# Output of a DFT surrogate for known or invented materials

ML-r²SCAN shifted to the HSE06 gap + spin-orbit coupling gives Na4GaBr5 (space group C2/m) a direct absorption edge (α = 10 μm⁻¹) of 4.3 eV.

ML-r²SCAN+rVV10 shifted to the HSE06 gap predicts that Cs$_{2}$AuP$_{2}$ (space group Cmcm, no. 63) has a direct absorption edge (α = 10 μm⁻¹) of 2.0 eV.

ML-r²SCAN shifted to the HSE06 gap gives MgP$_{2}$O$_{6}$ (space group P2$_{1}$, no. 4) a direct absorption edge (α = 10 μm⁻¹) of 9.5 eV.

ML-r²SCAN+rVV10 shifted to the HSE06 gap predicts that PbAl$_{2}$Se$_{2}$S$_{2}$ (space group Cccm, no. 66) has a direct absorption edge (α = 10 μm⁻¹) of 3.6 eV.

ML-r²SCAN+U shifted to the HSE06 gap gives PrMnGeO$_{5}$ (space group P$\bar{1}$, no. 2) a direct absorption edge (α = 10 μm⁻¹) of 4.1 eV.

ML-r²SCAN+rVV10 shifted to the HSE06 gap predicts that GaSn$_{2}$O$_{3}$(BO$_{3}$) (space group P2$_{1}$/c, no. 14) has a direct absorption edge (α = 10 μm⁻¹) of 3.7 eV.

ML-r²SCAN shifted to the HSE06 gap gives Fe$_{2}$Ag$_{7}$BiSe$_{3}$F$_{26}$ (space group C2/c, no. 15) a direct absorption edge (α = 10 μm⁻¹) of 2.1 eV.

ML-r²SCAN shifted to the HSE06 gap predicts that Tl$_{2}$BiPaO$_{6}$ (space group Fm$\bar{3}$m, no. 225) has a direct absorption edge (α = 10 μm⁻¹) of 3.1 eV.

ML-r²SCAN+rVV10 shifted to the HSE06 gap gives O$_{20}$H$_{26}$N$_{4}$ (space group Cm, no. 8) a direct absorption edge (α = 10 μm⁻¹) of 6.1 eV.

ML-r²SCAN+rVV10 shifted to the HSE06 gap predicts that RbNbSe$_{2}$ (space group R3m, no. 160) has a direct absorption edge (α = 10 μm⁻¹) of 1.6 eV.

ML-r²SCAN shifted to the HSE06 gap gives BaAcAgAsPO$_{8}$ (space group P$\bar{1}$, no. 2) a direct absorption edge (α = 10 μm⁻¹) of 6.2 eV.

ML-r²SCAN+U shifted to the HSE06 gap gives ordered In$_{1.5}$Ga$_{1.5}$Fe$_{7}$O$_{15}$ (space group Cc, no. 9) a direct absorption edge (α = 10 μm⁻¹) of 3.8 eV.

ML-r²SCAN+rVV10 shifted to the HSE06 gap predicts that Sn(SScN)2 (space group P-1) has a direct absorption edge (α = 10 μm⁻¹) of 3.1 eV.

ML-r²SCAN shifted to the HSE06 gap predicts that Rb2Ir2(CO3)3 (space group I213) has a direct absorption edge (α = 10 μm⁻¹) of 3.9 eV.

ML-r²SCAN shifted to the HSE06 gap + spin-orbit coupling gives KLaSiTe$_{4}$ (space group P2$_{1}$, no. 4) a direct absorption edge (α = 10 μm⁻¹) of 2.5 eV.

ML-r²SCAN+rVV10 shifted to the HSE06 gap gives FrInMnSe$_{2}$ (space group I$\bar{4}$m2, no. 119) a direct absorption edge (α = 10 μm⁻¹) of 2.6 eV.